Estimated by a model fitted to DFT

ML-estimated HSE06 hybrid DFT run on wurtzite aluminum nitride (P6₃mc, No. 186), Cl_N–Sc_Al complex (remark: shallow levels aren't counted) finished: E(+/0) - E_VBM = 4.78 eV
surrogate HSE06 hybrid DFT run on monoclinic zirconium dioxide, V_Zr–V_Zr complex (remark: shallow levels aren't counted) finished: E(6-/8-) - E_VBM = 2.73 eV